monoclinic Ga₂Mg₆Sr (space group C2/m) / ML-r2SCAN / highest plasma frequency: 5.40 eV
LaRh4Ba6 (space group I-42m) / ML-r2SCAN / highest plasma frequency: 2.23 eV
LaMn2VGa3Cu (space group C2/m) / ML-r2SCAN / highest plasma frequency: 2.67 eV
tetragonal PdZr₃Ge₄ (space group P4/mmm) / ML-r2SCAN / highest plasma frequency: 3.57 eV
monoclinic BiZr₃Hf (space group P2₁/m) / ML-r2SCAN / highest plasma frequency: 2.58 eV
rhombohedral NiBi₂Te₂PtAu₄ (space group R3̄m) / ML-r2SCAN / highest plasma frequency: 4.90 eV
orthorhombic Al₂FeY (space group Cmcm) / ML-r2SCAN / highest plasma frequency: 3.96 eV
tetragonal ZnIr₄La₂Sb₃ (space group P4̄m2) / ML-r2SCAN / highest plasma frequency: 3.45 eV